Surrogate-model predictions (not simulated directly).

ML-DFT-r2SCAN run on YBi17Sc6O36 (space group P1) (remark: without LO-TO splitting) finished: maximum zone-center phonon frequency (no LO-TO splitting) = 681 cm⁻¹
ML-r2SCANh run on Si4P3 (space group I213) (remark: without LO-TO splitting) finished: maximum zone-center phonon frequency (no LO-TO splitting) = 511 cm⁻¹
ML-r2SCANh run on Sr3Nb2O8 (space group R-3m) (remark: without LO-TO splitting) finished: maximum zone-center phonon frequency (no LO-TO splitting) = 878 cm⁻¹
ML-DFT-r2SCAN run on BaY2O4 (space group Cmcm) (remark: without LO-TO splitting) finished: maximum zone-center phonon frequency (no LO-TO splitting) = 578 cm⁻¹
ML-DFT-r2SCAN run on Cs3Ti2ON3 (space group Pnma) (remark: without LO-TO splitting) finished: maximum zone-center phonon frequency (no LO-TO splitting) = 907 cm⁻¹
ML-DFT-r2SCAN run on Cs2KPO4 (space group P21/m) (remark: without LO-TO splitting) finished: maximum zone-center phonon frequency (no LO-TO splitting) = 1017 cm⁻¹
ML-r2SCAN+U run on Na2NiW2O8 (space group P-1) (remark: without LO-TO splitting) finished: maximum zone-center phonon frequency (no LO-TO splitting) = 929 cm⁻¹
ML-PBE0 run on Ni2Ta2O7 (space group Fd-3m) (remark: without LO-TO splitting) finished: maximum zone-center phonon frequency (no LO-TO splitting) = 912 cm⁻¹